Surrogate-model predictions

P63/mmc TiSe(10-10) on Pm-3n Nb3Au(110)
functional: ML-r2SCAN+rVV10
work of separation W_sep: 2.92 J/m²

Fm-3m K2O (111)/P-3m1 Ag2BaS2 (10-11) interface
functional: ML-r2SCAN+rVV10
work of separation W_sep: 0.63 J/m²

Pnma CoB(001) on Pbcn W2C(010)
functional: ML-r2SCAN+rVV10
work of separation W_sep: 5.2 J/m²

Im-3m W (110)/Pm-3m Ni3Si (100) interface
functional: ML-r2SCAN+rVV10
work of separation W_sep: 5.56 J/m²

Na(110) on GeO2(110) (rutile structure)
functional: ML-r2SCAN+rVV10
remark: this method failed a lab check: a work of adhesion's change between two substrates
work of separation W_sep: 1.54 J/m²

P6/mmm MgB2(10-11) on Pm-3m LaZn(111)
functional: ML-r2SCAN+rVV10
work of separation W_sep: 2.45 J/m²

P6_3/mmc V2GaC (0001)/Cmcm BaCu4S3 (010) interface
functional: ML-r2SCAN+rVV10
remark: this method failed a lab check: work of separation
work of separation W_sep: 2.49 J/m²

I4/mmm VNi3 (001)/Pnma SrNbO3 (101) interface
functional: ML-r2SCAN+rVV10
work of separation W_sep: 3.07 J/m²

P6_3/mmc Cr2AlC (0001)/Fm-3m InTe (100) interface
functional: ML-r2SCAN+rVV10
work of separation W_sep: 2.5 J/m²

Cmcm TaB (010)/Pm-3m LaCd (110) interface
functional: ML-r2SCAN+rVV10
work of separation W_sep: 3.39 J/m²

La (111)/MoSi2 (001) (molybdenum disilicide type)
functional: ML-r2SCAN+rVV10
remark: this method has passed no lab check, and failed one on pairs that react
work of separation W_sep: 3.33 J/m²

P6/mmm YB2(10-11) on P-6m2 GaSe(0001)
functional: ML-r2SCAN+rVV10
remark: this method failed a lab check: work of separation
work of separation W_sep: 0.68 J/m²

Al(111) on Mo2N(001) (anti-anatase structure)
functional: ML-r2SCAN+rVV10
remark: this method has passed no lab check, and failed one on pairs that react
work of separation W_sep: 2.92 J/m²

V (110)/Ta-terminated TaN (10−11) (tungsten carbide structure)
functional: ML-r2SCAN+rVV10
remark: this method has passed no lab check, and failed one on pairs that react
work of separation W_sep: 4.71 J/m²

I4_1md TaP (001)/Fm-3m Na2O (111) interface
functional: ML-r2SCAN+rVV10
remark: this method failed a lab check: work of separation
work of separation W_sep: 1.7 J/m²

P-62m Pt2Ge(10-10) on Pm-3m CsPbF3(100)
functional: ML-r2SCAN+rVV10
remark: this method failed a lab check: work of separation
work of separation W_sep: 0.69 J/m²

Fm-3m LaS (100)/F-43m AlP (110) interface
functional: ML-r2SCAN+rVV10
remark: this method failed a lab check: work of separation
work of separation W_sep: 0.9 J/m²

Ima2 Ca2Al2O5 (010)/R-3c IrF3 (01-12) interface
functional: ML-r2SCAN+rVV10
work of separation W_sep: 2.56 J/m²

Fddd TiGe2(111) on P63/mmc BaAgSb(10-10)
functional: ML-r2SCAN+rVV10
remark: this method failed a lab check: work of separation
work of separation W_sep: 1.14 J/m²

Pm-3m Na3OCl(110) on Cmc21 Bi2SiO5(110)
functional: ML-r2SCAN+rVV10
work of separation W_sep: 1.18 J/m²

P4/nmm NdOBr (001)/Pnnm InS (100) interface
functional: ML-r2SCAN+rVV10
work of separation W_sep: 0.23 J/m²

Fm-3m LiBr (100)/R-3c Al2O3 (11-23) interface
functional: ML-r2SCAN+rVV10
work of separation W_sep: 0.97 J/m²

Cmc2_1 Ge2ON2 (100)/I-42d CuGaS2 (101) interface
functional: ML-r2SCAN+rVV10
work of separation W_sep: 1.71 J/m²

I-42m Zr3GeO8 (001)/P2_12_12_1 ZnO2H2 (001) interface
functional: ML-r2SCAN+rVV10
work of separation W_sep: 1.61 J/m²

P63/mmc Ti3SiC2(0001) on P6/mmm AlB2(10-11)
functional: ML-r2SCAN+rVV10
work of separation W_sep: 4.26 J/m²

I4/m CsAgO (110)/R-3m Ba3V2O8 (01-15) interface
functional: ML-r2SCAN+rVV10
work of separation W_sep: 0.46 J/m²

Pm-3m ScPt(111) on Fm-3m Co2FeAl(100)
functional: ML-r2SCAN+rVV10
work of separation W_sep: 3.51 J/m²

Pbcn W2C (101)/Pm-3m Po (100) interface
functional: ML-r2SCAN+rVV10
work of separation W_sep: 2.53 J/m²

Pna21 ZnSiN2(010) on Immm LiC(011)
functional: ML-r2SCAN+rVV10
work of separation W_sep: 1.76 J/m²

Fm-3m Pt(100) on Pm-3m LaPd3(110)
functional: ML-r2SCAN+rVV10
work of separation W_sep: 3.82 J/m²

R-3m Bi (0001)/P6_3/mmc Ti3SiC2 (0001) interface
functional: ML-r2SCAN+rVV10
work of separation W_sep: 2.05 J/m²

P2_12_12 Pd7Se4 (100)/I4/mmm Ca4Bi2O (001) interface
functional: ML-r2SCAN+rVV10
remark: this method failed a lab check: work of separation
work of separation W_sep: 1.58 J/m²